{"compound": "intermetallic AlZn15CuAg3", "space_group": "F-43m", "system": "(2 1 0) surface", "method": "ML-r²SCAN", "work function Φ [eV]": 4.4}